Estimates only: a machine-learned model predicted what each named method would give, and no value below is a calculation or measurement. Some random noise has been added.

[surrogate r2SCAN] The bulk-to-interface segregation energy for interstitial Zr at an interface site in the Zn/Si(111) stack (remark: an idealized interface) is -2.4 eV.
In the case of TiO2 (P42/mnm) with the Ti vacancy sitting right next to F occupying one O site, the pair binding energy (energy of the isolated neutral defects minus that of the neutral pair) from surrogate HSE06 is about 3.3 eV.
Surrogate HSE06 neutral-interstitial binding energy for a monovacancy with two As substituted in its first shell in germanium with one Cr atom in an interstitial position attached: 3.0 eV.
In the case of SiGe, ordered as zinc blende (the real alloy is random) containing one Li atom in place of a host Si atom and a single Sc interstitial as nearest neighbours (remark: all defects neutral), the pair binding energy from surrogate HSE06 is 3.09 eV.
Next is interstitial Fe located at the Ge(110)/Ti (hcp) boundary (remark: an idealized interface), where surrogate r2SCAN puts the minimum segregation energy (interface minus semiconductor interior, at the most favourable site) at -2.9 eV.
Going by surrogate HSE06, the pair binding energy (energy of the isolated neutral defects minus that of the neutral pair) for the nearest-neighbour pair of Br on the O sublattice and the N-on-O substitution in GeO2 (P3121) should be 4.38 eV.
Next is a single O interstitial at the buried interface of Hf-covered Ge(001) (remark: an idealized interface), where surrogate r2SCAN puts the bulk-to-interface transfer energy (dopant energy at the best interface site minus that in the semiconductor) at -2.87 eV.
Surrogate HSE06 neutral-pair binding energy for an extra Cr atom between lattice sites as a nearest neighbour of an extra vanadium atom between lattice sites in diamond: 4.33 eV.
If surrogate HSE06 is used for substitutional Ru on the Si site adjacent to the Bi-on-Si substitution in SiGe, the resulting neutral binding energy (referenced to the two isolated neutral defects, positive if pairing is favoured) is about 1.42 eV.
Surrogate HSE06 | the W interstitial directly beside the N-on-Si substitution in SiGe, ordered as zinc blende (the real alloy is random) | pairing energy (isolated neutral defects minus neutral pair, positive if bound) | 2.91 eV
Method: surrogate HSE06; property: neutral complex binding energy; structure: substitutional Fe adjacent to an interstitial vanadium atom in germanium; value: 2.60 eV.
Surrogate r2SCAN predicts the impurity-modified work of separation for Pd(111) bonded to HfO2(210) (polar orthorhombic hafnia structure) with 1.3e15 atoms/cm² of Mg in between (remark: not checked against measurements) to be 1.26 J/m².
We report the surrogate HSE06 trapping energy (energy released when the neutral cluster binds one more neutral interstitial) for the Mo interstitial held at a dopant-vacancy complex of composition Bi2V in Ge as 2.12 eV.
Here the pair dissociation energy (energy needed to split the neutral pair into isolated neutral defects) for a single Cr interstitial with Re on the Ge sublattice as its nearest neighbour in germanium is given by surrogate HSE06 as about 2.2 eV.
